1. Nb3ZnN [Cmcm]: ML-r2SCAN average interband contribution to Im(ε) in the 800–2500 nm range 38.7
2. Y3GaPt2 [Cccm, #66]: ML-r2SCAN average interband contribution to Im(ε) in the 800–2500 nm range 36.6
3. Zr5Ga4Si [P4/mmm, #123]: ML-r2SCAN average interband contribution to Im(ε) in the 800–2500 nm range 28.6
4. NiCu2Zn4 [I4/mmm, #139]: ML-r2SCAN average interband contribution to Im(ε) in the 800–2500 nm range 33.2
5. SrRhPd2In4 [R-3m]: ML-r2SCAN average interband contribution to Im(ε) in the 800–2500 nm range 27.1
6. CaCu3Ge2 [C2/m]: ML-r2SCAN average interband contribution to Im(ε) in the 800–2500 nm range 32.2
7. Sc8Sb4S3 [R-3m, #166]: ML-r2SCAN average interband contribution to Im(ε) in the 800–2500 nm range 19.9
8. Ga4Pt5Al [P4/mmm]: ML-r2SCAN average interband contribution to Im(ε) in the 800–2500 nm range 20.3
9. SrOsPdBi2 [P21/m, #11]: ML-r2SCAN average interband contribution to Im(ε) in the 800–2500 nm range 33.3
10. Pd6CuAl2 [C2/m, #12]: ML-r2SCAN average interband contribution to Im(ε) in the 800–2500 nm range 33.9
11. CeNi2B2N [I4/mmm, #139]: ML-r2SCAN average interband contribution to Im(ε) in the 800–2500 nm range 27.3
12. Mg5B3Au6 [Im-3m, #229]: ML-r2SCAN average interband contribution to Im(ε) in the 800–2500 nm range 47.5